Calculated results with some random noise added

{"formula": "2H-MoS2", "sg": "#194", "case": "H interstitial next to a vacant Mo site", "xc": "approximate HSE06", "association energy ((Va_Mo–H_i)⁻² from Va_Mo⁻² + H_i⁰, energy cost of separating the pair) [eV]": 1.9}
{"formula": "ordered In0.5Ga0.5As", "sg": "#115", "case": "interstitial Zn diffusion, ordered zinc-blende, q=+2", "xc": "approximate r2SCAN", "barrier to migration along the (0 0 1) plane [eV]": 0.82}
{"formula": "alpha-GaN", "case": "F interstitial next to Mg substituting for Ga", "xc": "approximate HSE06", "remark": "Mg_Ga–F_i can rearrange into a lower defect; F_i can rearrange into a lower defect", "association energy (neutral pair from neutral constituents, energy cost of separating the pair) [eV]": 1.61}
{"formula": "Si3N4", "sg": "P63/m", "case": "S migration by the interstitial mechanism, β-phase, charge -2", "xc": "approximate r2SCAN", "migration barrier along [0 0 1] [eV]": 0.22}
{"formula": "diamond cubic Si", "sg": "Fd-3m", "case": "Ge on Si's site next to interstitial Cr", "xc": "approximate HSE06", "association energy (neutral pair from neutral constituents, energy cost of separating the pair) [eV]": 0.03}
{"formula": "C", "sg": "#227", "case": "P at a substitutional site next to N at a substitutional site", "xc": "approximate HSE06", "association energy (p-type limit, EF = Ev, energy cost of separating the pair) [eV]": -0.63}
{"formula": "GaAs", "sg": "#216", "case": "Ga-vacancy-assisted migration of Ga-site Si, zinc-blende, q=-2", "xc": "approximate r2SCAN", "migration barrier for 3D percolation [eV]": 2.58}
{"formula": "HfO2", "sg": "#29", "case": "Ta substituting for Hf", "xc": "approximate HSE06", "remark": "some electrons of Ta_Hf(-3) may be the host's own; some electrons of Ta_Hf(-4) may be the host's own", "trap depth Ec − Et (−4/−3) [eV]": 0.64}